Rough figures, taken from calculations and perturbed at random

Crystal	Space group	Case	Functional	Remark	Result
HfZrO4	Pc	W on the Hf sublattice directly beside Si occupying one Hf site, an ordered alloy	approximate HSE06	-	binding energy of the pair in charge state +1 0.71 eV
4H-SiC	-	C_i-F_i pair	approximate HSE06	the host may rearrange around C_i–F_i(+1)	reaction energy gain for C_i(+2) + F_i(-1) → C_i–F_i(+1) 2.1 eV
diamond cubic Si	Fd-3m	1NN complex of an interstitial Si atom with Sb occupying one Si site	approximate HSE06	-	binding energy (positive if they attract) (Sb_Si(+1) + Si_i(-1) → Sb_Si–Si_i(0)) 0.64 eV
α-Al2O3	-	Zr substituting for Al as a nearest neighbour of Zn at a site normally held by Al	approximate HSE06	-	charge-neutral pair binding energy 5.66 eV